Crystal  Method  Remark  Density [g/cm3]
amorphous Se46Zn26P21Ga7 oxide  ML-r2SCAN+rVV10  a learned potential made the glass  4.06
amorphous 36.1Al$_{2}$O$_{3}$–34GeO$_{2}$–29.9SrO (mol%)  ML-r2SCAN+rVV10  a learned potential made the glass  3.72
amorphous 21Al$_{2}$O$_{3}$–18.9In$_{2}$O$_{3}$–29.4SnO$_{2}$–30.8ZnO (mol%)  ML-r2SCAN+rVV10  a learned potential made the glass  5.58
amorphous La60Ti21Si19 oxide  ML-r2SCAN+rVV10  a learned potential made the glass  5.29
amorphous Zn63Si26Ti11 oxide  ML-r2SCAN+rVV10  a learned potential made the glass  4.37
amorphous Si54Co41B5 oxide  ML-r2SCAN+rVV10  a learned potential made the glass  3.05
amorphous Si86Ta14 oxide  ML-r2SCAN+rVV10  a learned potential made the glass  2.97
a-Te$_{39}$Ge$_{23}$Sb$_{8}$Se$_{30}$  ML-r2SCAN+rVV10  a learned potential made the glass  5.07
amorphous Ni61Ga20Ta11Mo8  ML-DFT-r2SCAN  a learned potential made the glass  10.26
a-Ga$_{18}$Ag$_{14}$S$_{60}$Se$_{8}$  ML-r2SCAN+rVV10  a learned potential made the glass  3.86
amorphous 63TiO$_{2}$–26.5TeO$_{2}$–10.5Ta$_{2}$O$_{5}$ (mol%)  ML-r2SCAN+rVV10  a learned potential made the glass  5.21
amorphous 62.3ZnO–28.4SnO$_{2}$–9.3La$_{2}$O$_{3}$ (mol%)  ML-r2SCAN+rVV10  a learned potential made the glass  6.13
amorphous As13Sb8Se50Te29  ML-r2SCAN+rVV10  a learned potential made the glass  5.03
amorphous Fe$_{75}$P$_{11}$B$_{9}$Si$_{5}$ alloy  ML-DFT-r2SCAN  a learned potential made the glass  7.04
a-Sb$_{44}$Ge$_{16}$Te$_{29}$Se$_{11}$  ML-r2SCAN+rVV10  a learned potential made the glass  5.75
amorphous Te63In37 oxide  ML-r2SCAN+rVV10  a learned potential made the glass  5.84
a-Ag$_{22}$Sb$_{18}$S$_{38}$Se$_{22}$  ML-r2SCAN+rVV10  a learned potential made the glass  5.15
amorphous 66.7SiO$_{2}$–28.2Al$_{2}$O$_{3}$–5.1ZrO$_{2}$ (mol%)  ML-r2SCAN+rVV10  a learned potential made the glass  2.65
a-Si$_{0.94}$Al$_{0.06}$O$_{0.487}$N$_{0.989}$  ML-r2SCAN+rVV10  a learned potential made the glass  2.90
amorphous Zn36Te30Si23Hf11 oxide  ML-r2SCAN+rVV10  a learned potential made the glass  5.25
amorphous Sr62Co20Al18 oxide  ML-r2SCAN+rVV10  a learned potential made the glass  4.41
amorphous 63Al$_{2}$O$_{3}$–37P$_{2}$O$_{5}$ (mol%)  ML-r2SCAN+rVV10  a learned potential made the glass  2.73
amorphous 49.5Nb$_{2}$O$_{5}$–33.9B$_{2}$O$_{3}$–16.5TiO$_{2}$ (mol%)  ML-r2SCAN+rVV10  a learned potential made the glass  3.56
a-Nb$_{0.76}$Zr$_{0.24}$O$_{1.021}$N$_{0.906}$  ML-r2SCAN+rVV10  a learned potential made the glass  5.27
amorphous 50.5Ta$_{2}$O$_{5}$–40Bi$_{2}$O$_{3}$–9.5TiO$_{2}$ (mol%)  ML-r2SCAN+rVV10  a learned potential made the glass  8.10
a-H$_{54}$N$_{28}$Zn$_{18}$  ML-DFT-r2SCAN  a learned potential made the glass  4.24
amorphous C66P34 oxide  ML-r2SCAN+rVV10  a learned potential made the glass  2.76
a-Sb$_{32}$Zn$_{11}$Se$_{57}$  ML-r2SCAN+rVV10  a learned potential made the glass  5.16
amorphous Co$_{66}$B$_{28}$Sc$_{6}$ alloy  ML-DFT-r2SCAN  a learned potential made the glass  7.54
a-Si$_{0.45}$Al$_{0.41}$Sr$_{0.14}$O$_{0.114}$N$_{1.027}$  ML-r2SCAN+rVV10  a learned potential made the glass  3.34
amorphous Ni$_{66}$Ta$_{34}$ alloy  ML-DFT-r2SCAN  a learned potential made the glass  12.82
amorphous 73.9Ga$_{2}$O$_{3}$–26.1PbO (mol%)  ML-r2SCAN+rVV10  a learned potential made the glass  5.73